Approximate values: calculated results with some random noise added.

The approximate r2SCAN+rVV10 with HSE06 band edges electron barrier for Fd-3m ScNi2(100) on I4/mmm Ca4P2O(001) (remark: this method failed a lab check: a barrier's change between two metals on one substrate) is 1.02 eV.
In approximate r2SCAN, the binding energy (positive if they attract) (F_i(-1) + F_i(0) → F_i–F_i(-1)) associated with the F–F complex (F$_{i}$–F$_{i}$) in GaN (remark: F_i can rearrange into a lower defect) is 1.04 eV.
Q: What is the approximate HSE06 binding energy (positive if they attract) (Fermi level at the conduction band's bottom) for the P–Mg complex (P$_{Si}$–Mg$_{Si}$) in 4H-SiC? A: about 1.00 eV.
For the binding energy (positive if they attract) (Si_Hf(0) + Ti_Hf(0) → Si_Hf–Ti_Hf(0)) of the Ti–Si complex (Ti$_{Hf}$–Si$_{Hf}$) in HfSiO$_4$ (I4$_1$/amd, no. 141), approximate PBE0 yields about 0.40 eV.
With approximate r2SCAN, the lowest energy found relative to the nearest pair (charge -3, 4.43 Å apart) for Mg on Hf's site next to N on O's site in HfZrO4 (Pc, an ordered alloy) is about -0.48 eV.
If approximate r2SCAN is used for C_N at the AlN/GaN(0001) interface (2.85×10¹⁴/cm²), the resulting energy relative to the main interface site (in place of N, in the first atomic layer of AlN) is about 0.87 eV.
Question: For S replacing Ge or Si at the interface between Ge and the Si(001) substrate (0.84×10¹⁴/cm²), what is the segregation energy (from the interior of Si) in approximate r2SCAN? Answer: about 0.03 eV.
For v$_{Mo}$-mediated Ti$_{Mo}$ diffusion in Mo, the vacancy formation energy at the approximate r2SCAN level of theory is 2.8 eV.
Evaluating the valence offset (film less substrate) for SrN$_6$(011) deposited on Cu$_2$O(110) with approximate r2SCAN+rVV10 with HSE06 band edges gives about -2.31 eV.
According to approximate HSE06, the migration barrier (in all three dimensions) for As$_{i}$ migration in ZnSe (charge state +1) equals about 1.16 eV.
When the vacancy–Sn complex (v$_{Hf}$–Sn$_{Hf}$) in m-HfO$_2$ (remark: the host may rearrange around Sn_Hf–v_Hf(-2); Sn_Hf–v_Hf can rearrange into a lower defect; the host may rearrange around v_Hf(-2)) is treated with approximate PBE0, the binding energy (positive if they attract) (Sn_Hf(0) + v_Hf(-2) → Sn_Hf–v_Hf(-2)) is about 0.16 eV.
